Surrogate-model predictions

crystal  theory  remark  interfacial work of separation [J/m^2]
I4/mcm Ta2Ni(101) on Cmc21 K2Se3(110)  surrogate r2SCAN+rVV10  this method failed a lab check: work of separation  2.78
Pnma ThSe2(101) on top of Fm-3m BaF2(111)  surrogate r2SCAN+rVV10  -  0.64
Pmc21 ScAlN2(100) [wurtzite (11-20)] on P41212 SiO2(101)  surrogate r2SCAN+rVV10  -  2.37
P42/mnm ZnF2(100) on top of Fm-3m PbTe(110)  surrogate r2SCAN+rVV10  -  0.66
Pm-3m YbHg(111) on top of P6/mmm AlB2(0001)  surrogate r2SCAN+rVV10  -  2.53
P63/mmc Sc2O2S(0001) on top of I4/mmm Ba2ZnN2(101)  surrogate r2SCAN+rVV10  -  0.47
Ir(001) on Sn-ended Ti2SnC(0001) (211 MAX structure)  surrogate r2SCAN+rVV10  this method has passed no lab check, and failed one on pairs that react  4.27
I41/amd TiO2(101) on top of P63/mmc K3P(10-10)  surrogate r2SCAN+rVV10  -  0.69
C2/m TaSb2(001) on P4/mbm Hf3Si2(100)  surrogate r2SCAN+rVV10  -  3.53
Pm-3m HfRu(100) on top of R3m NiS(10-11)  surrogate r2SCAN+rVV10  -  4.04
Pnma ZrPtGe(001) on top of Pm-3m PbTiO3(100)  surrogate r2SCAN+rVV10  this method failed a lab check: work of separation  1.63
Fm-3m NbN(100) on top of R-3m KLaS2(0001)  surrogate r2SCAN+rVV10  this method failed a lab check: work of separation  0.27
Cmcm BaPdS2(110) on Pnma BiCuS2(001)  surrogate r2SCAN+rVV10  -  0.54
Fm-3m Pd(111) on top of Pm-3m LaMg(110)  surrogate r2SCAN+rVV10  -  4.08
I4/mcm Ta2B(001) on P4/mmm MnPd(001)  surrogate r2SCAN+rVV10  -  4.87
Pnma SrSnO3(010) on top of Fm-3m Cs2TeBr6(100)  surrogate r2SCAN+rVV10  -  0.28